ML estimates for known or invented materials.

formula & theory & remark & effective work function [eV] \\
\hline
a-Al2O3 with a CaPd overlayer & ML-r²SCAN & a learned potential made the glass; this method failed a lab check & 3.4 \\